* Co in Mo at 650 K: ML-DFT-r2SCAN grain boundary segregation free energy -1.05 eV
* Br solute in Ni at 550 K: ML-DFT-r2SCAN grain boundary segregation free energy -1.27 eV